Values estimated by a neural network for possibly hypothetical materials (not calculations).

Q: What does ML-DFT (r2SCAN) give for Zn2AsH [I-42d, tetragonal]?
A: The average volume per atom is 16.0 Å3/atom.